cubic CaZrF6 (calcium hexafluorozirconate) in Fm-3m by ML-r2SCAN+rVV10 → estimated least direct gap 7.79 eV
trigonal RbScW2O8 (rubidium scandium double tungstate) in P-3m1 by ML-DFT-r2SCAN → estimated least direct gap 4.84 eV
orthorhombic zirconium chromium oxide (ZrCr2O8) in Pmn21 by ML-DFT-HSE06 → estimated least direct gap 3.60 eV
triclinic C6H14F5MoN2O2 in P-1 by ML-r2SCAN+rVV10 → estimated least direct gap 1.74 eV
cubic zinc beryllium chloride (Zn2BeCl6) in P-43m by ML-DFT-HSE06 → estimated least direct gap 6.03 eV
rhombohedral calcium tungsten oxide (Ca2W3O8) in R3m by ML-DFT-HSE06 → estimated least direct gap 2.25 eV
tetragonal Ag2GaSiS4 in I-4 by ML-DFT-HSE06 → estimated least direct gap 1.70 eV
triclinic barium neptunium fluoride (BaNp2F8) in P-1 by ML-DFT-r2SCAN → estimated least direct gap 1.73 eV
Th2PuO6 in P-3m1 by ML-DFT-r2SCAN → estimated least direct gap 1.33 eV
monoclinic Si6H9BBr3P in P21/c by ML-DFT-HSE06 → estimated least direct gap 3.64 eV
triclinic C16H14P2O in P-1 by ML-r2SCAN+rVV10 → estimated least direct gap 3.51 eV
monoclinic ScSb3(PO4)4 in Pm by ML-r2SCAN+U → estimated least direct gap 3.76 eV
triclinic SrMgB2O5 in P1 by ML-DFT-r2SCAN → estimated least direct gap 5.37 eV
Ac4SiS8 in F-43m by ML-r2SCANh → estimated least direct gap 3.10 eV
beta-zinc tetraborate by ML-DFT-HSE06 → estimated least direct gap 7.91 eV
triclinic tantalum manganese iron fluoride (Ta6Mn5Fe2F46) in P-1 by ML-r2SCAN+U → estimated least direct gap 1.80 eV
monoclinic ordered Ni2Mo0.75W0.25O5 in P21 by ML-r2SCAN+U → estimated least direct gap 2.33 eV
monoclinic BaMo(PO3)2 in C2/c by ML-GW (G₀W₀@r2SCAN) → estimated least direct gap 4.34 eV
orthorhombic LaMoO4Cl (lanthanum chloromolybdate) in Pbam by ML-DFT-HSE06 → estimated least direct gap 4.29 eV
monoclinic CeMnCl3F3 in Cc by ML-r2SCAN+U → estimated least direct gap 0.67 eV
trigonal Rb2WSb6O18(ClO3)2 in P-3m1 by ML-HSE06+D3 → estimated least direct gap 3.66 eV
K2CdSbH in P21/m by ML-r2SCAN+rVV10 → estimated least direct gap 1.63 eV
orthorhombic barium yttrium sulfide (BaY2S4) in Cmcm by ML-r2SCAN+rVV10 → estimated least direct gap 1.79 eV
trigonal lanthanum beryllium niobium nitride (LaBe2NbN4) in P3121 by ML-DFT-r2SCAN → estimated least direct gap 2.71 eV
CaAuAlO4 in Pnna by ML-DFT-r2SCAN → estimated least direct gap 2.25 eV
trigonal Ca6P2O3 in P-3m1 by ML-DFT-HSE06 → estimated least direct gap 2.26 eV
triclinic BaCu2Bi3B9S20 in P1 by ML-HSE06+D3 → estimated least direct gap 2.19 eV
monoclinic SrPd(CN)4 in C2/m by ML-r2SCAN+rVV10 → estimated least direct gap 3.15 eV
monoclinic GaSbMo2O2F12 in P21/c by ML-DFT-r2SCAN → estimated least direct gap 1.44 eV
MgCdS2 in Pc by ML-DFT-HSE06 → estimated least direct gap 3.23 eV
trigonal TiAgTeO6 in P-31c by ML-DFT-HSE06 → estimated least direct gap 1.55 eV
KNb3O8 in P21/c by ML-DFT-r2SCAN → estimated least direct gap 3.56 eV